Estimated by a model fitted to DFT

formula & symmetry & case & functional & remark & result \\
\hline
monoclinic ordered Hf$_{0.5}$Zr$_{0.5}$O$_{2}$ & Pc & substitutional Ag on the Zr site neighboring substitutional P on the O site (AgZr–PO), ordered alloy & ML-estimated hybrid DFT (HSE06) & - & binding energy (positive if they attract) (Ag_Zr(-3) + P_O(+5) → Ag_Zr–P_O(+2)) 4.17 eV \\
B4 zinc oxide & - & B substitutional on Zn adjacent to the Mn interstitial & surrogate hybrid DFT (HSE06) & shallow levels aren't counted & transition level above valence band (+3/+2) 0.99 eV \\
w-aluminium nitride & - & substitutional Cl on the N site neighboring substitutional O on the N site (ClN–ON) & estimated hybrid DFT (HSE06) & shallow levels aren't counted & transition level above valence band (+3/+1) 3.8 eV \\
c-elemental silicon & - & Co interstitial defect neighboring interstitial Si (Co$_\text{i}$–Si$_\text{i}$) & surrogate hybrid DFT (HSE06) & shallow levels aren't counted & transition level above valence band (0/-1) 0.95 eV \\
zinc blende Si$_{0.5}$Ge$_{0.5}$ & F$\bar{4}$3m & substitutional Ga on the Si site neighboring substitutional Pd on the Si site (GaSi–PdSi), ordered alloy & ML-estimated hybrid DFT (HSE06) & - & binding energy (positive if they attract) (between neutral defects) 0.42 eV \\
sphalerite zinc monoselenide & - & substitutional O on the Se site neighboring a Cu interstitial defect (O$_\text{Se}$–Cu$_\text{i}$) & ML-predicted hybrid DFT (HSE06) & - & binding energy (positive if they attract) (O_Se(0) + Cu_i(+1) → O_Se–Cu_i(+1)) 0.27 eV \\
α-germanium & - & Re–vacancy pair (ReGe–VGe) & ML-estimated hybrid DFT (HSE06) & shallow levels aren't counted & transition level above valence band (+1/0) 0.09 eV \\
A-lanthanum sesquioxide & - & substitutional Zr on the La site neighboring a vanadium interstitial defect & surrogate hybrid DFT (HSE06) & - & binding energy (positive if they attract) (Zr_La(+1) + vanadium_i(0) → Zr_La–vanadium_i(+1)) 0.58 eV \\
wurtzite gallium mononitride & P6$_{3}$mc & substitutional As on the N site neighboring a Cl interstitial defect (As$_\text{N}$–Cl$_\text{i}$) & ML-estimated hybrid DFT (HSE06) & shallow levels aren't counted & transition level above valence band (+1/0) 2.44 eV \\
rhombohedral lanthanum aluminium oxide & R$\bar{3}$c & substitutional Cd on the La site neighboring substitutional Nb on the Al site (CdLa–NbAl) & estimated hybrid DFT (HSE06) & - & binding energy (positive if they attract) (Cd_La(-1) + Nb_Al(+1) → Cd_La–Nb_Al(0)) 0.45 eV \\
rutile tin(IV) oxide & - & substitutional Nb on the Sn site neighboring a Li interstitial defect (Nb$_\text{Sn}$–Li$_\text{i}$) & ML-hybrid DFT (HSE06) & - & binding energy (positive if they attract) (Fermi level at mid-gap) -0.27 eV \\
cubic Y2O3 & Ia-3 & Zn on Y's site next to interstitial Mn & ML-estimated hybrid DFT (HSE06) & - & binding energy (positive if they attract) (Zn_Y(-1) + Mn_i(0) → Zn_Y–Mn_i(-1)) 0.77 eV \\
cubic boron monoarsenide & - & substitutional Ga on the B site neighboring substitutional Si on the As site (GaB–SiAs) & ML-hybrid DFT (HSE06) & - & binding energy (positive if they attract) (Fermi level at mid-gap) -0.1 eV \\
MgO & Fm-3m & vacancy of Mg next to interstitial Mn & ML-estimated hybrid DFT (HSE06) & shallow levels aren't counted & transition level above valence band (+3/+2) 0.81 eV \\
4H-carborundum & - & Co diffusing interstitially, charge state +2 & ML-predicted DFT (r2SCAN) & - & migration barrier 2.46 eV \\
CuAu-I ordered InGaAs2 & P-4m2 & interstitial Cl next to interstitial Li, an ordered alloy & ML-predicted hybrid DFT (HSE06) & - & binding energy (positive if they attract) (Cl_i(-1) + Li_i(+1) → Cl_i–Li_i(0)) 0.6 eV \\